Estimated by a model fitted to DFT

formula & theory & remark & ideal work of separation [J/m2] \\
\hline
film of FeCo(110) on La10Si8O3(10-10) & ML-predicted r2SCAN+rVV10 & - & 2.95 \\
La(001)/Ta3N5(011) (pseudobrookite type) interface & ML-predicted r2SCAN+rVV10 & this method failed its lab check & 2.52 \\
Fd-3m Bi2Ru2O7(111) on Fm-3m PbF2(111) & ML-predicted r2SCAN+rVV10 & this method failed a lab check: work of separation & 0.91 \\
film of LaNbO4(110) on BaCO3(001) & ML-predicted r2SCAN+rVV10 & - & 1.2 \\
film of PtSe2(0001) on fcc Co(111) & ML-predicted r2SCAN+rVV10 & - & 1.68 \\
film of TiAl3(001) on Nb3Ge(110) & ML-predicted r2SCAN+rVV10 & - & 4.03 \\
Im-3m W(110) on Fm-3m Al(100) & ML-predicted r2SCAN+rVV10 & - & 4.36 \\
Fm-3m Rh2P(111) on I-42d CuAlSe2(101) & ML-predicted r2SCAN+rVV10 & this method failed a lab check: work of separation & 1.19 \\